# A fitted model's guesses for real and hypothetical materials (not calculations)

ML-r2SCAN run on Fe4FGaN [Cmcm] finished: Drude plasma energy ħΩ_p = 2.40 eV
ML-r2SCAN+U+rVV10 run on V3(PO4)2 (vanadium(II) phosphate) [C2/c] finished: ΔE_f = -2.45 eV per atom
ML-r2SCAN+rVV10 run on amorphous niobium barium oxide (Nb0.64Ba0.36O1.96) (remark: a learned potential made the glass) finished: formation energy per atom (E_form) = -3.07 eV per atom
ML-r2SCAN run on Sr on AlGaN2(000-1) finished: interfacial energy per unit area (γ_int) = 0.56 J m⁻²
ML-RPBE run on (1 0 1) Ta2Ru5B2As surface [P4/mbm] finished: ΔE_H (RPBE) = -0.70 eV
an ML model of a dielectric-dependent hybrid + spin-orbit coupling run on interface of LaLuO3 with BaSnO3 on a (001) Ba0.5Sr0.5Zr0.75Sn0.25O3 substrate (remark: this method failed a lab check) finished: VBO (LaLuO3 relative to BaSnO3) = 0.84 eV
ML-HSE06 run on BaSeO4 (barium selenate) [I4_1/a], O interstitial (remark: further charges may be stable) finished: E(0/-) - E_VBM = 3.29 eV
ML-r2SCAN with HSE06 band edges run on CuGa2/AlP(001) stack (remark: this method failed a lab check) finished: electron barrier height = 0.79 eV
ML-r2SCAN run on amorphous Zn52Ti26Ga15Hf7 oxide (remark: a learned potential made the glass) finished: static relative permittivity = 17.2
ML-r2SCAN+rVV10 with HSE06 band edges run on Bi2Se3(0001) (R-3m) contacted by Ti2GaC(0001) (P6_3/mmc) (remark: this method failed a lab check) finished: electron barrier height = -0.60 eV
ML-r2SCAN run on CaBi4Se8 [P4/mbm] finished: Drude plasma energy ħΩ_p = 2.09 eV
ML-r2SCAN run on La6Mg10Sc10Fe3 [R-3m] finished: ΔE_f = 0.00 eV per atom